# Output of a DFT surrogate for materials that may not exist

MnCoSi (space group Pnma), V_Mn^× center, Mn-rich by ML-r2SCAN -> energy of formation 2.16 eV
Ba(BrO3)2 (space group P4mm), V_Br^× center, Br-rich by ML-r2SCAN -> energy of formation 2.54 eV
GaIn2P3 (space group Cc), V_P^× center, P-rich by ML-r2SCAN -> energy of formation 2.94 eV
Sr15Ca2Ta12O49 (space group P-3m1), V_Ta^× center, Ta-rich by ML-r2SCAN -> energy of formation 13.49 eV
AlNiB2MoIr4 (space group P1), neutral B vacancy, B-rich by ML-r2SCAN -> energy of formation 1.24 eV
La2Au4Ga3Zn (space group P-4m2), V_La^× center, La-rich by ML-r2SCAN -> energy of formation 4.20 eV
SrFe2Ge3O10 (space group P21/m), neutral Fe vacancy, Fe-rich by ML-r2SCAN -> energy of formation 8.24 eV
Pd3Si (space group Pnma), neutral Pd vacancy, Pd-rich by ML-r2SCAN -> energy of formation 1.48 eV
HfVN2 (space group Fd-3m), neutral N vacancy, N-rich by ML-r2SCAN -> energy of formation 3.53 eV
SrSnS3 (space group Pnma), V_S^× center, S-rich by ML-r²SCAN+rVV10 -> energy of formation 1.85 eV
LaAsSe (space group P2/m), neutral Se vacancy, Se-rich by ML-r2SCAN -> energy of formation 3.64 eV
CaNb2O4 (space group Pbcm), V_Ca^× center, Ca-rich by ML-r2SCAN -> energy of formation 3.74 eV
Hf2Mo8P5N5 (space group Pmmm), V_Mo^× center, Mo-rich by ML-r2SCAN -> energy of formation 1.32 eV
MgAlON (space group Pmc21), V_Mg^× center, Mg-rich by ML-r2SCAN -> energy of formation 6.72 eV
Sr2Mn2C12O12·2H2O (space group P21/c), V_Mn^× center, Mn-rich by ML-r²SCAN+rVV10 -> energy of formation 4.29 eV
YFeInO4 (space group Cm), V_O^× center, O-rich by ML-r2SCAN -> energy of formation 4.15 eV
Au3Ge (space group Pmmn), neutral Ge vacancy, Ge-rich by ML-r2SCAN -> energy of formation 0.12 eV
Sn9Ge5 (space group P63/m), V_Sn^× center, Sn-rich by ML-r2SCAN -> energy of formation 1.35 eV
Hf2CoPt (space group Cmcm), V_Hf^× center, Hf-rich by ML-r2SCAN -> energy of formation 3.30 eV
Sc2InN2 (space group Pmmn), V_N^× center, N-rich by ML-r2SCAN -> energy of formation 3.24 eV
Np2Ag3S2O6 (space group R-3), neutral O vacancy, O-rich by ML-r2SCAN -> energy of formation 3.80 eV
PrUGa3Co3 (space group P-6m2), V_U^× center, U-rich by ML-r2SCAN -> energy of formation 2.59 eV
NdV11 (space group I41/amd), Vac_V^× center, V-rich by ML-r2SCAN -> energy of formation 1.89 eV
Ba4SrHf5O15 (space group R-3m), V_Ba^× center, Ba-rich by ML-r2SCAN -> energy of formation 9.39 eV